# Machine-learning estimates for real and hypothetical materials

Calculations on amorphous SiScON (30.3 at.% Si, 7.1 at.% Sc, 45 at.% O and 17.5 at.% N) with ML-r²SCAN (remark: a learned potential made the glass) yield a formation energy of -2.45 eV/atom.